Learned estimates of DFT results (not calculations).

## NaScS2 in No. 166
ML-r2SCAN meta-GGA results
valence-band hole effective mass: 0.77 m_0

## BaSrSe2O6 in No. 4
ML-r2SCAN meta-GGA results
valence-band hole effective mass: 6.4 m_0

## lithium telluride in No. 225
ML-r2SCAN meta-GGA results
valence-band hole effective mass: 0.80 m_0

## Y2MoO6 in C2/c
ML-r2SCAN meta-GGA results
valence-band hole effective mass: 2.32 m_0